Estimated by a model fitted to DFT

Calculations on rhombohedral ZnPtF6(01-12) with a monoclinic MoO2(010) overlayer with ML-predicted r2SCAN+rVV10 (remark: this method failed a lab check: work of separation) yield a work of separation of 1.21 J/m².

Calculations on cubic PtSn2(110) with a WC-type MoP(0001) overlayer with ML-predicted r2SCAN+rVV10 yield a work of separation of 3.39 J/m².

With ML-predicted r2SCAN+rVV10, we obtain for Na(110) on a TiSi(001) (FeB structure) substrate (remark: this method has passed no lab check, and failed one on pairs that react) a work of separation of 1.03 J/m².

With ML-predicted r2SCAN+rVV10, we obtain for tetragonal CuGaTe2(110) with a c-BN(110) overlayer a work of separation of 0.28 J/m².

Calculations on P63/mcm Ti5Si3(10-10) on C2/m NbSb2(001) with ML-predicted r2SCAN+rVV10 yield a work of separation of 3.37 J/m².

With ML-predicted r2SCAN+rVV10, we obtain for orthorhombic SrRuO3(010) with an antiperovskite Ti3AlN(100) overlayer a work of separation of 6.57 J/m².

Calculations on monoclinic Ta2O5(100) with a wurtzite-derived Mg2PN3(100) overlayer with ML-predicted r2SCAN+rVV10 yield a work of separation of 2.5 J/m².

Calculations on Pnma IrSi(010) on P63/mmc Ru2B3(10-10) with ML-predicted r2SCAN+rVV10 yield a work of separation of 3.81 J/m².